Cs2U3O8(TeO3)2 [P-1, #2], (010) surface, from the bulk band edges
functional: ML-DFT-HSE06
IP: 6.5 eV

Cs3RbCu4F12 [C2/m], (11-1) surface, from the bulk band edges
functional: ML-DFT-HSE06
IP: 7.0 eV

KBC3F5 [P2_1/c, #14], (010) surface, from the bulk band edges
functional: ML-DFT-HSE06
IP: 7.4 eV

KH2PO3 [Pna2_1, #33], (100) surface, from the bulk band edges
functional: ML-DFT-HSE06
IP: 7.4 eV

moctezumite (PbUTe2O8), (010) surface, from the bulk band edges
functional: ML-DFT-HSE06
IP: 7.0 eV

BaCu3Sn4O12 [Im-3, #204], (100) surface, from the bulk band edges
functional: ML-r2SCAN+U
IP: 5.9 eV

AgBiP2S6 [P-1, #2], (-111) surface, from the bulk band edges
functional: ML-r2SCAN+rVV10
IP: 6.0 eV

aluminum orthophosphate (AlPO4) [I222, #23], (011) surface, from the bulk band edges
functional: ML-r2SCAN+rVV10
IP: 9.7 eV

La3AlVSe7 [P6_3, #173], (11-20) surface, from the bulk band edges
functional: ML-r2SCAN+rVV10
IP: 3.6 eV

MgB16N16 [R3m], (11-23) surface, from the bulk band edges
functional: ML-DFT-r2SCAN
IP: 5.1 eV

In2TaF6 [C2/m], (110) surface, from the bulk band edges
functional: ML-DFT-HSE06
IP: 5.0 eV

Ba2UO2(SbO4)2 [P-1, #2], (01-1) surface, from the bulk band edges
functional: ML-DFT-HSE06
IP: 7.6 eV

Mg4BeO5 [C2/m, #12], (201) surface, from the bulk band edges
functional: ML-r2SCAN+U
IP: 5.6 eV

RbTlAg2Cl4 [I222, #23], (100) surface, from the bulk band edges
functional: ML-r2SCAN+rVV10
IP: 5.6 eV

germanium (Ge) [P4_32_12, #96], (001) surface, from the bulk band edges
functional: ML-DFT-HSE06
IP: 5.0 eV

KZn(HPO4)(H2PO4)·H2O [P-1, #2], (001) surface, from the bulk band edges
functional: ML-DFT-HSE06
IP: 8.4 eV